Learned estimates of DFT results (not calculations)

Q: What does ML-r2SCAN+rVV10 give for Sr2Tl2As3S3 (space group P21, #4) (at 300 K)?
A: The phonon frequency below which 50% of the heat is carried is 24.4 cm^-1.

Task: estimate the ML-DFT (r2SCAN) result for KNaSi2O5 (space group P21, #4) (at 300 K).
Answer: phonon frequency below which 50% of the heat is carried 82.5 cm^-1